Values estimated by a neural network for known or invented materials.

Cs2Rb4Co6Pd3Se12 (space group No. 44) by ML-r2SCAN+rVV10 => predicted E_gap 0.5 eV
BaVSe4 (barium vanadium selenide) (space group No. 7), vanadium-on-selenium antisite defect, defect formation energy minimized over growth conditions by ML-r2SCAN+rVV10 with HSE06 band edges (remark: further charges may be stable) => formation energy with the Fermi level at midgap 2.6 eV
Ba4Co3CuO12 (barium cobalt copper oxide) (space group No. 4), temperature: 300 by ML-DFT (r2SCAN) => average lattice thermal conductivity κ_L at 300 K without isotope scattering (Boltzmann transport equation, r2SCAN) 2.6 W/mK
monolayer TiS3 on Ga(010) by ML-r2SCAN+rVV10 with HSE06 band edges (remark: this method failed a lab check) => n-type barrier height 0.2 eV
film of rhombohedral SrSn2As2(0001) on cubic Ar(111) by ML-r2SCAN+rVV10 (remark: this method failed a lab check) => work of separation 0.1 J m⁻²
MgSi2B2O8 (space group No. 62) by ML-DFT (r2SCAN) => G 77 GPa
CuMoO4 (copper molybdenum oxide) (space group No. 13) by ML-DFT (r2SCAN) => effective mass of holes 4 mₑ
EuHfSi2O7 (space group No. 5) by ML-DFT (r2SCAN) (remark: without LO-TO splitting) => highest optical phonon frequency at Γ 1050 cm^-1